- glassy (SiO₂)₀.₇₂₆(Y₂O₃)₀.₂₇₄: ML-r2SCAN (remark: a learned potential made the glass) form. energy -3.30 eV per atom
- amorphous Ge54Y46 oxynitride with 5% N: ML-r2SCAN (remark: a learned potential made the glass) form. energy -2.75 eV per atom
- glassy (Ta₂O₅)₀.₄₇₈(Al₂O₃)₀.₂₁₂(SiO₂)₀.₂₃(Sc₂O₃)₀.₀₈: ML-r2SCAN (remark: a learned potential made the glass) form. energy -3.04 eV per atom
- glassy Al₀.₅₅Si₀.₃₄Sr₀.₁₁O₁.₂₁₅N₀.₂₆₇: ML-r2SCAN (remark: a learned potential made the glass) form. energy -2.71 eV per atom
- amorphous Sb11As8Se68Te13: ML-r²SCAN+D3 (remark: a learned potential made the glass) form. energy 0.01 eV per atom
- glassy Ge₂₉Si₈Se₆₃: ML-r²SCAN+D3 (remark: a learned potential made the glass) form. energy -0.23 eV per atom
- glassy Si₃₇Te₇S₅₆: ML-r²SCAN+D3 (remark: a learned potential made the glass) form. energy -0.50 eV per atom
- amorphous As15Ga8S77: ML-r²SCAN+D3 (remark: a learned potential made the glass) form. energy -0.09 eV per atom
- glassy (SiO₂)₀.₉₃₆(Y₂O₃)₀.₀₆₄: ML-r2SCAN (remark: a learned potential made the glass) form. energy -3.01 eV per atom
- glassy Mg₀.₆₁Si₀.₃₅Ta₀.₀₄O₁.₂₄₇N₀.₁₀₈: ML-r2SCAN (remark: a learned potential made the glass) form. energy -2.76 eV per atom
- amorphous Ge29As22Te32S17: ML-r²SCAN+D3 (remark: a learned potential made the glass) form. energy 0.01 eV per atom
- glassy Ga₅Ge₁₄Se₅₆S₂₅: ML-r²SCAN+D3 (remark: a learned potential made the glass) form. energy -0.12 eV per atom
- glassy Si₀.₃₆Sc₀.₃₁Al₀.₂₃Y₀.₁O₁.₁N₀.₃₈₇: ML-r2SCAN (remark: a learned potential made the glass) form. energy -2.76 eV per atom
- amorphous Al61Ti34Sr5 oxynitride with 8% N: ML-r2SCAN (remark: a learned potential made the glass) form. energy -2.93 eV per atom
- glassy Si₀.₅₁Al₀.₃₅La₀.₁₄O₀.₉₉N₀.₅₁: ML-r2SCAN (remark: a learned potential made the glass) form. energy -2.43 eV per atom
- glassy (Ta₂O₅)₀.₃₃₃(Al₂O₃)₀.₂₅₄(SiO₂)₀.₄₁₃: ML-r2SCAN (remark: a learned potential made the glass) form. energy -2.98 eV per atom
- glassy Y₀.₅₁Si₀.₃₉Ti₀.₁O₁.₂₆₉N₀.₃₁₇: ML-r2SCAN (remark: a learned potential made the glass) form. energy -3.00 eV per atom
- glassy Si₀.₅₇Al₀.₄₃O₁.₁₄₈N₀.₄₂₅: ML-r2SCAN (remark: a learned potential made the glass) form. energy -2.41 eV per atom
- amorphous As24Si14S62: ML-r²SCAN+D3 (remark: a learned potential made the glass) form. energy -0.31 eV per atom
- glassy Ga₂₀Ge₂₇As₁₄Se₁₈S₂₁: ML-r²SCAN+D3 (remark: a learned potential made the glass) form. energy -0.26 eV per atom
- amorphous Si72Al28 oxynitride with 37% N: ML-r2SCAN (remark: a learned potential made the glass) form. energy -2.18 eV per atom
- glassy Si₀.₇₂Mg₀.₂₃Ta₀.₀₅O₁.₄₄₃N₀.₂₃₅: ML-r2SCAN (remark: a learned potential made the glass) form. energy -2.61 eV per atom
- amorphous Ti48La47Se5 oxide: ML-r2SCAN (remark: a learned potential made the glass) form. energy -3.22 eV per atom
- glassy (Al₂O₃)₀.₅₅(SrO)₀.₄₅: ML-r2SCAN (remark: a learned potential made the glass) form. energy -3.18 eV per atom
- glassy Ge₁₅Sb₁₀Te₇₅: ML-r²SCAN+D3 (remark: a learned potential made the glass) form. energy 0.06 eV per atom
- amorphous Ti78Mg11Si6Sr5 oxide: ML-r2SCAN (remark: a learned potential made the glass) form. energy -2.85 eV per atom
- glassy Si₀.₄₃La₀.₃₇Ta₀.₂O₁.₆₁₅N₀.₂: ML-r2SCAN (remark: a learned potential made the glass) form. energy -3.04 eV per atom
- glassy Si₀.₈₅Al₀.₁₅O₁.₄N₀.₃₅: ML-r2SCAN (remark: a learned potential made the glass) form. energy -2.48 eV per atom
- glassy (SiO₂)₀.₉₁₉(La₂O₃)₀.₀₈₁: ML-r2SCAN (remark: a learned potential made the glass) form. energy -3.03 eV per atom
- amorphous Ge34Se56Ga10: ML-r²SCAN+D3 (remark: a learned potential made the glass) form. energy -0.28 eV per atom
- amorphous Ge19As15Si19Se47: ML-r²SCAN+D3 (remark: a learned potential made the glass) form. energy -0.17 eV per atom
- SrO-GeO2-Sc2O3 glass (molar ratio 52.6:44.3:3.1): ML-r2SCAN (remark: a learned potential made the glass) form. energy -2.76 eV per atom